Neural-network predictions for possibly hypothetical materials (not calculations)

| Formula | Symmetry | System | Theory | Remark | Result |
|---|---|---|---|---|---|
| glassy Ga15As6Te79 | - | - | ML-r²SCAN with HSE06's shift | a learned potential made the glass; this method failed a lab check | predicted Tauc bandgap Eg 0.64 eV |
| orthorhombic Zr6Ge5 | Ibam | (101) surface | ML-DFT (r2SCAN) | - | work function 3.81 eV |
| glassy Sn41As21S38 | - | - | ML-r²SCAN+rVV10 | a learned potential made the glass | Young's modulus 31.0 GPa |
| rhombohedral Y3O3TeCl | R3m | - | ML-DFT (r2SCAN) | - | shear elastic modulus 38.8 GPa |